According to ML-r2SCAN+rVV10, amorphous B49K25Mn15Al11 oxide (remark: a learned potential made the glass) has a density (d) of 2.63 g/cm3.
According to ML-r2SCAN+rVV10, amorphous As41Al37W22 oxide (remark: a learned potential made the glass) has a density (d) of 4.17 g/cm3.
At the ML-r2SCAN+rVV10 level, amorphous Ti0.5Sr0.5O1.5 (remark: a learned potential made the glass) shows a density (d) of 4.16 g/cm3.
At the ML-r²SCAN level, amorphous Zr77Al12Mo11 (remark: a learned potential made the glass) shows a density (d) of 6.48 g/cm3.
At the ML-r²SCAN level, W–Ni glass (75 at.% W and 25 at.% Ni) (remark: a learned potential made the glass) shows a density (d) of 16.65 g/cm3.
At the ML-r2SCAN+rVV10 level, amorphous Zn0.79Hf0.21O1.21 (remark: a learned potential made the glass) shows a density (d) of 6.64 g/cm3.
At the ML-r²SCAN level, amorphous Co0.36W0.12B0.46C0.06 (remark: a learned potential made the glass) shows a density (d) of 9.34 g/cm3.
According to ML-r2SCAN+rVV10, amorphous Zn0.58Ge0.21Ga0.21O1.315 (remark: a learned potential made the glass) has a density (d) of 5.16 g/cm3.
At the ML-r²SCAN level, amorphous Co79B18C3 (remark: a learned potential made the glass) shows a density (d) of 8.37 g/cm3.
At the ML-r2SCAN+rVV10 level, amorphous Ge0.05Si0.15Te0.48S0.32 (remark: a learned potential made the glass) shows a density (d) of 4.05 g/cm3.
According to ML-r2SCAN+rVV10, amorphous Sn82Al11Ge7 oxide (remark: a learned potential made the glass) has a density (d) of 6.18 g/cm3.
At the ML-r2SCAN+rVV10 level, amorphous HfOxNy (O:N = 88:12) (remark: a learned potential made the glass) shows a density (d) of 9.71 g/cm3.
According to ML-r2SCAN+rVV10, amorphous Al0.38Si0.2Te0.42 (remark: a learned potential made the glass) has a density (d) of 4.22 g/cm3.
According to ML-r2SCAN+rVV10, amorphous Al0.58Sr0.42O1.29 (remark: a learned potential made the glass) has a density (d) of 3.66 g/cm3.
At the ML-r²SCAN level, Co0.52Zr0.29Mg0.07B0.12 glass (remark: a learned potential made the glass) shows a density (d) of 7.15 g/cm3.
At the ML-r2SCAN+rVV10 level, amorphous Zn0.41Ge0.28W0.25Al0.06O1.81 (remark: a learned potential made the glass) shows a density (d) of 5.33 g/cm3.